Task: estimate the ML-r2SCAN+rVV10 result for a neutral Se vacancy defect (Vac_Se) in trigonal S3Se2TeZn6 (P3m1) (Se-rich).
Answer: E_form 3.5 eV

Q: What does ML-r2SCAN+rVV10 give for tetragonal As4Mn4ReTc7(001) (P4mm)?
A: The work function is 4.3 eV.